# Surrogate-model predictions for real and hypothetical materials (not first-principles results)

With ML-DFT-HSE06, we obtain for Cl6 Cu2 Ge1 Te2 (P4/nmm) an estimated bandgap of 1.38 eV.
Calculations on NbI2Br2 (Immm) with ML-HSE06+D3 yield an estimated bandgap of 1.71 eV.